tetragonal Pd2SeY5 (I4/mcm) was studied in ML-r2SCAN, where its absorptive part ε_2 of the complex permittivity for 633 nm light equals 13.1.
Within ML-r2SCAN, Tm7Mg14Fe6Sn23 (Pmm2) is found to have an absorptive part ε_2 of the complex permittivity for 633 nm light of 25.1.
triclinic As12Ge8P4PtZn7 (P1) was studied in ML-r2SCAN, where its absorptive part ε_2 of the complex permittivity for 633 nm light equals 7.2.
tetragonal Cu2MnY (P4mm) was studied in ML-r2SCAN, where its absorptive part ε_2 of the complex permittivity for 633 nm light equals 14.7.